Within ML-DFT (r2SCAN), AuPd2SnLa2Ca2 (Cm) is found to have an interband ε2 (1.25 eV) of 22.9. Am6YPr2Ba3O18 (P4/mmm) was studied in ML-r²SCAN+U, where its interband ε2 (1.25 eV) equals 1.35. Within ML-DFT (r2SCAN), WNaBa2O6 (Fm-3m) is found to have an interband ε2 (1.25 eV) of 0.340. Within ML-DFT (r2SCAN), CuHf2W (P4/mmm) is found to have an interband ε2 (1.25 eV) of 22.8. Within ML-DFT (r2SCAN), AlTa3Sr2Si4 (P-4m2) is found to have an interband ε2 (1.25 eV) of 20.3. Al2ZnPt3 (P4/mmm) was studied in ML-DFT (r2SCAN), where its interband ε2 (1.25 eV) equals 12.8. Mn4AlGa3BRh2 (I-4m2) was studied in ML-DFT (r2SCAN), where its interband ε2 (1.25 eV) equals 27.7. RuBaN3 (P2/m) was studied in ML-DFT (r2SCAN), where its interband ε2 (1.25 eV) equals 16.6.